{"formula": "Cr3Ge on α-Ga2O3(0001)", "xc": "ML-DFT-r2SCAN", "areal energy density of the interface [J/m^2]": 1.62}
{"formula": "amorphous Mo50La44Hf6 oxide", "xc": "ML-r2SCAN+rVV10", "remark": "a learned potential made the glass", "formation energy relative to the pure elements [eV atom⁻¹]": -3.03}
{"formula": "a-SiAlScYOx (Si:Al:Sc:Y = 44:25:17:14)", "xc": "ML-DFT-r2SCAN", "remark": "a learned potential made the glass", "energy of formation (E_form) [eV atom⁻¹]": -3.22}
{"formula": "Pr2WN4", "sg": "Fddd", "case": "(151) surface, from the bulk band edges", "xc": "ML-DFT-r2SCAN", "remark": "4f levels left out", "E_vac − E_VBM [eV]": 4.38}
{"formula": "Th3GeO4", "sg": "R-3m", "xc": "ML-DFT-r2SCAN", "shear modulus G [GPa]": 72}
{"formula": "Hf(0001) deposited on Sb2O3(100)", "xc": "ML-r2SCAN+rVV10 with HSE06 band edges", "electron Schottky barrier [eV]": 1.00}
{"formula": "Al0.375Ga0.625As0.0625Sb0.9375/AlAs0.125Sb0.875, strained to InP (001)", "xc": "ML-HSE06+SOC", "remark": "this method failed a lab check", "VBO (Al0.375Ga0.625As0.0625Sb0.9375 − AlAs0.125Sb0.875) [eV]": 0.36}
{"formula": "Ni3Sb2Te2", "sg": "Cm", "case": "(021) surface", "xc": "ML-DFT-r2SCAN", "vacuum work function [eV]": 4.69}
{"formula": "PbSr2O4", "sg": "#139", "case": "(001) surface, from the bulk band edges", "xc": "ML-DFT-HSE06", "E_vac − E_VBM [eV]": 5.38}
{"formula": "IrCs3H6", "sg": "#225", "xc": "ML-DFT-r2SCAN", "formation enthalpy [eV atom⁻¹]": -0.42}
{"formula": "AuCuDy2Ba2Te3Se3", "sg": "#11", "xc": "ML-DFT-HSE06", "remark": "4f levels left out", "estimated band-gap energy [eV]": 1.24}
{"formula": "RuHf2Sc", "sg": "#71", "xc": "ML-DFT-r2SCAN", "plasma frequency [eV]": 4.00}
{"formula": "Cu(111) on Al2SiO5(101) (andalusite structure)", "xc": "ML-r2SCAN+rVV10 with HSE06 band edges", "electron Schottky barrier [eV]": 2.87}
{"formula": "PbScLi", "sg": "#216", "case": "(210) surface", "xc": "ML-DFT-r2SCAN", "E_vac − E_VBM [eV]": 3.77}
{"formula": "bilayer MgB2Se6", "xc": "ML-r2SCAN+rVV10", "remark": "this method failed a lab check", "W_sep [J/m^2]": 0.264}
{"formula": "CaZrC4", "sg": "C2/m", "xc": "ML-DFT-r2SCAN", "plasma frequency [eV]": 4.30}